Surrogate-model predictions

[estimated r2SCAN+rVV10] Pnma SrSnO3 (101) grown on I-4 ZnIn2Se4 (100): work per unit area to separate the interface into two free surfaces = 0.4 J m-2
[estimated r2SCAN+rVV10] Fm-3m Au (100) grown on I4/mcm CoSn2 (101): work per unit area to separate the interface into two free surfaces = 2 J m-2
[estimated r2SCAN+rVV10] rutile-structured SiO2 (110) with a Pt (001) overlayer (remark: this method failed a lab check: a work of adhesion's change between two substrates): reversible work per unit area to separate the interface into two free surfaces = 0.9 J m-2
[estimated r2SCAN+rVV10] R-3m Ba3P2O8(0001) on R-3 La4Ti3O12(0001): work per unit area to separate the interface into two free surfaces = 1.4 J m-2